formula; space group; case; method; remark; result
melt-quenched amorphous Zr–Y–Al–Ba–O (15.6 at.% Zr, 9.9 at.% Y, 7.2 at.% Al, 5.3 at.% Ba and 62 at.% O); -; -; ML-r2SCAN with HSE06's shift; "a learned potential made the glass; this method failed a lab check"; predicted band gap energy by the Tauc method 5.34 eV
Cs5GeBi2P; P1; temperature: 300; ML-r2SCAN+rVV10; -; isotopically pure average lattice thermal conductivity at 300 K (r2SCAN, BTE) 0.240 W/(m·K)